Learned estimates of DFT results for real and hypothetical materials.

compound	space group	case	theory	median mean free path Λ of thermal energy carriers [nm]
KCuZnTiS4	#40	T/K = 300	ML-r2SCAN+rVV10	7
Eu2HoSbO6	#14	T/K = 300	ML-DFT (r2SCAN)	40
MnIn2SnAs2O12	#8	T/K = 300	ML-r2SCAN+U	47
normal spinel MnGa2O4	-	T/K = 300	ML-DFT (r2SCAN)	113